ML-r²SCAN predicts that orthorhombic Ni2TiIn (Pmma) has a lowest plasma frequency ωp of 2.57 eV.

ML-r²SCAN predicts that tetragonal Sr2Au4Zn3Ga (P-4m2) has a lowest plasma frequency ωp of 3.57 eV.

ML-r²SCAN gives rhombohedral Y4MgRu2Be (R-3m) a lowest plasma frequency ωp of 3.72 eV.

ML-r²SCAN predicts that rhombohedral Ca3Fe8Pd6O (R3m) has a lowest plasma frequency ωp of 2.30 eV.

ML-r²SCAN gives Zr2AuN (Cmcm) a lowest plasma frequency ωp of 2.59 eV.

ML-r²SCAN predicts that tetragonal Pd2AuAl (P4/mbm) has a lowest plasma frequency ωp of 4.66 eV.

ML-r²SCAN predicts that orthorhombic Pd4PtZn3 (Pmmm) has a lowest plasma frequency ωp of 4.62 eV.

ML-r²SCAN+rVV10 gives trigonal MnSb2Te2PtSe6 (P-31m) a lowest plasma frequency ωp of 1.00 eV.

ML-r²SCAN predicts that tetragonal Pd2NiAl (I4/mmm) has a lowest plasma frequency ωp of 3.87 eV.

ML-r²SCAN+rVV10 gives monoclinic Ba3ScZr2B6 (C2/m) a lowest plasma frequency ωp of 1.65 eV.

ML-r²SCAN gives tetragonal ordered InAs0.2Sb0.8 (I4/m) a lowest plasma frequency ωp of 5.54 eV.

ML-r²SCAN gives orthorhombic Sc2Ru3Al (Cmmm) a lowest plasma frequency ωp of 4.69 eV.

ML-r²SCAN gives orthorhombic La2PdGe3 (Imm2) a lowest plasma frequency ωp of 2.45 eV.

ML-r²SCAN gives Sc4Co3Ni (P4/mmm) a lowest plasma frequency ωp of 4.29 eV.

ML-r²SCAN+rVV10 gives monoclinic La6Sn3TeS2 (C2/m) a lowest plasma frequency ωp of 1.52 eV.

ML-r²SCAN gives YV4B (P6/mmm) a lowest plasma frequency ωp of 1.99 eV.

ML-r²SCAN predicts that LaCr5B4Te5 (Pmm2) has a lowest plasma frequency ωp of 0.27 eV.

ML-r²SCAN gives monoclinic Fe3NiAs4 (Pm) a lowest plasma frequency ωp of 1.72 eV.

ML-r²SCAN predicts that tetragonal SrAu4Zn2 (I4/mmm) has a lowest plasma frequency ωp of 5.21 eV.

ML-r²SCAN predicts that tetragonal La5AgAl2 (I4/mcm) has a lowest plasma frequency ωp of 1.81 eV.

ML-r²SCAN predicts that tetragonal Cs2AuTl2In4 (I4/mmm) has a lowest plasma frequency ωp of 1.88 eV.

ML-r²SCAN+rVV10 gives orthorhombic Ru3Au5 (C222) a lowest plasma frequency ωp of 3.05 eV.

ML-r²SCAN gives trigonal Pd5CuZn3 (P-31m) a lowest plasma frequency ωp of 5.34 eV.

ML-r²SCAN gives tetragonal YRu2Ga2C (P4/mmm) a lowest plasma frequency ωp of 3.98 eV.